These calculated values have been blurred a little, so none is exact.

[approximate r2SCAN+rVV10 with HSE06 band edges] The hole barrier from HfNI into PbI2 for PbI2 on HfNI (remark: this method failed a lab check: barrier for holes) is 1.56 eV.
As for a bilayer with MgI2 on top of MoSe2 (remark: this method failed a lab check: barrier for holes), the hole barrier from MoSe2 into MgI2 with approximate r2SCAN+rVV10 with HSE06 band edges comes out at 1.71 eV.
Applied to a bilayer with WSeS on top of SnS (remark: this method failed a lab check: barrier for holes), approximate r2SCAN+rVV10 with HSE06 band edges gives the hole barrier from SnS into WSeS as about 0.27 eV.
Evaluating the hole barrier from MoSe2 into PtTe2 for a bilayer with PtTe2 on top of MoSe2 (remark: this method failed a lab check: barrier for holes) with approximate r2SCAN+rVV10 with HSE06 band edges gives -1.03 eV.
We report the approximate r2SCAN+rVV10 with HSE06 band edges hole barrier from SnS into GaGeTe for a bilayer with GaGeTe on top of SnS (remark: this method failed a lab check: barrier for holes) as about 0.39 eV.
The hole barrier from MoSe2 into WTe2 that approximate r2SCAN+rVV10 with HSE06 band edges assigns to a bilayer with WTe2 on top of MoSe2 (remark: this method failed a lab check: barrier for holes) is -0.19 eV.
The hole barrier from GaSe into WSTe obtained with approximate r2SCAN+rVV10 with HSE06 band edges for a bilayer with WSTe on top of GaSe (remark: this method failed a lab check: barrier for holes) is -1.33 eV.
Q: What is the approximate r2SCAN+rVV10 with HSE06 band edges hole barrier from BiTeI into HfSe2 for a bilayer with HfSe2 on top of BiTeI (remark: this method failed a lab check: barrier for holes)? A: -0.93 eV.
Approximate r2SCAN+rVV10 with HSE06 band edges hole barrier from BiTeI into In2Se3-up for In2Se3-up on BiTeI (remark: this method failed a lab check: barrier for holes): about 0.71 eV.
Approximate r2SCAN+rVV10 with HSE06 band edges puts the hole barrier from PbI2 into WS2 for WS2 on PbI2 (remark: this method failed a lab check: barrier for holes) at about -1.0 eV.
